These calculated values have been blurred a little, so none is exact.

The table lists the approximate HSE double acceptor level (-/2-) below Ec for the hafnium–hafnium complex (HfAl–HfAl) in alpha-Al2O3 as about 0.68 eV.
Method: approximate HSE; property: transition level (2+/0) below Ec; structure: the hydrogen–yttrium complex (H_{i}–Y_{Ca}) in CaF2 (Fm-3m, #225) (remark: Y_Ca–H_i(+2) is lower with its parts further apart); value: about 4.2 eV.
Approximate HSE puts the double donor level (2+/+) below Ec for the vacancy–vacancy complex (VBe–VBe) in bromellite (BeO) (remark: v_Be–v_Be(+2) can rearrange into a lower defect; v_Be–v_Be(+1) can rearrange into a lower defect; the host may rearrange around v_Be–v_Be(+1); v_Be–v_Be can rearrange into a lower defect) at 9.35 eV.
The approximate HSE data give the donor level (+/0) below Ec for the vacancy–silicon complex (VN–SiAl) in w-AlN as about 2.01 eV.
In approximate HSE, the triple donor level (3+/2+) below Ec associated with the oxygen–arsenic complex (OC–AsSi) in 4H-SiC is about 2.80 eV.
For a system consisting of a titanium vacancy (VTi) in rutile TiO2 (P42/mnm, #136) (remark: sensitive to the host's soft mode; the host may rearrange around v_Ti(0)), the approximate HSE transition level (0/4-) below Ec is 2.0 eV.
